Estimated by a model fitted to DFT

SrTiO3 [I4/mcm], interstitial Mo diffusion, tetragonal, charge +4 / estimated r2SCAN / migration barrier 2.45 eV
ZB GaAs, 1NN complex of Li at an interstitial site with Re on the Ga sublattice / ML-HSE06 / binding energy (positive if they attract) (Fermi level at the conduction band's bottom) 0.49 eV
quartz-type GeO2, Y_Ge-Be_i complex / ML-HSE06 / binding energy (attraction positive) for Y_Ge(0) + Be_i(+2) → Y_Ge–Be_i(+2) 1.05 eV
hexagonal La2O3, Pd interstitial carrying total charge 0 / estimated HSE06 / energy barrier for diffusion (excluding formation) 0.63 eV
zinc-blende GaSb [F-43m], P_Sb substitutional defect with interstitial K as its nearest neighbour / ML-HSE06 / charge-conserving binding energy for P_Sb(0) + K_i(+1) + 2 e⁻ → P_Sb–K_i(-1) 0.05 eV
bulk 2H-MoS2, one Cu atom in an interstitial position adjacent to a single Fe interstitial / surrogate HSE06 / charge-neutral pair binding energy 0.67 eV
wurtzite AlN, Al atom occupying a N site next to a Sc atom occupying an Al site / estimated HSE06 (remark: shallow levels aren't counted) / transition level above valence band (+2/+1) 2.77 eV
4H-SiC, nearest-neighbor pair of P at a C site and F in place of one Si atom / estimated HSE06 / stabilization energy of the pair in F_Si(+1) + P_C(+1) → F_Si–P_C(+2) 1.18 eV
Hf0.5Zr0.5O2 in hafnia's polar orthorhombic form, with Hf and Zr in alternate (001) planes, nearest-neighbour configuration of F at an interstitial site and one B atom in place of a host Zr atom / ML-predicted HSE06 / binding energy for E_F pinned at the host's own trapped hole's level 0.69 eV
wurtzite GaN [P63mc], K_i defect paired with the Sc_Ga substitutional defect at nearest-neighbour distance / ML-estimated HSE06 / fixed-charge binding energy for Sc_Ga(0) + K_i(+1) → Sc_Ga–K_i(+1) 0.15 eV
GaP [F-43m], -2 state of Hf_Ga with a neighbouring V_Ga, zinc-blende / ML-r2SCAN / long-range migration barrier 2.11 eV
monoclinic HfO2, Ta_Hf-Ti_Hf pair / ML-HSE06 / reaction energy gain for Ta_Hf(+1) + Ti_Hf(-1) → Ta_Hf–Ti_Hf(0) 0.34 eV
tetragonal ZrO2, vacancy-mediated N_O (V_O partner) in charge state +1 / estimated r2SCAN / activation energy for migration 1.16 eV
alpha-Al2O3 [R-3c], Li on the Al site next to a missing O atom / ML-HSE06 (remark: shallow levels aren't counted) / ε(-1/-2) above the valence band maximum 5.27 eV
wurtzite ZnO, interstitial C atom adjacent to Ti occupying one Zn site / surrogate HSE06 / binding energy (positive if they attract) (Ti_Zn(+2) + C_i(+1) → Ti_Zn–C_i(+3)) -1 eV
fluorite CaF2, nearest-neighbour pair of the V_F defect and one Mn atom in an interstitial position / ML-HSE06 (remark: shallow levels aren't counted) / transition level above valence band (-1/-2) 9.42 eV